Neural-network predictions for materials that may not exist (not calculations)

interface between Zr5Ge3 and diamond(111) by ML-DFT-r2SCAN -> interfacial energy σ 3.18 J/m²
interface between Eu and Ga2AsP(001) by ML-DFT-r2SCAN -> interfacial energy σ -2.79 J/m²
interface between CoAl and 4H-SiC(000-1) by ML-DFT-r2SCAN -> interfacial energy σ 1.69 J/m²
Rh3Te2 on AlSb(001) by ML-DFT-r2SCAN -> interfacial energy σ -0.16 J/m²
interface between ScP and ZnSe(110) by ML-DFT-r2SCAN -> interfacial energy σ 0.01 J/m²
Ba on CdTe(110) by ML-DFT-r2SCAN -> interfacial energy σ -3.66 J/m²
interface between TiCu and GaN(10-10) by ML-DFT-r2SCAN -> interfacial energy σ -0.55 J/m²
NbIr3 on Ge(111) by ML-DFT-r2SCAN -> interfacial energy σ 1.07 J/m²
interface between V3B2 and β-Ga2O3(100) by ML-DFT-r2SCAN -> interfacial energy σ 0.13 J/m²
Ni3Si on BeTe(110) by ML-DFT-r2SCAN -> interfacial energy σ 1.51 J/m²
interface between ReB2 and ZnS(001) by ML-DFT-r2SCAN -> interfacial energy σ 2.68 J/m²
interface between Mo2C and diamond(111) by ML-DFT-r2SCAN -> interfacial energy σ 3.84 J/m²